Estimates, from a fitted model

Each compound, then its ML-estimated static dielectric constant ε_s
sodium tantalum niobium oxide NaTa0.61Nb0.39O3 [Pbcm] is 97
calcium zinc tungsten oxide Ca2ZnWO6 is 22.8
Cs3RbNi3ZnF12 is 6.1
Al0.92C0.08N is 9.5
NaBrO2 is 6.2
magnesium phosphide MgP2 is 9.0
strontium manganese oxide Sr0.9Mn0.1O is 15.0
Nd1.85La0.15MnO4 [I4/mmm] is 23.3
AgI8MoNbSr [I4_1/a] is 9.3
PrAsH5CO7 is 7.6
Ba2TbTaCe0.0041Nd0.0139O6.036 is 35.4
As2H16N4O7 is 4.97
Cr1.2Mn1.8BO5 is 13.0
NdNO3 is 10.5
K3Bi2N3O12 is 9.6
cobalt titanium tungsten oxide CoTiWO6 is 25.1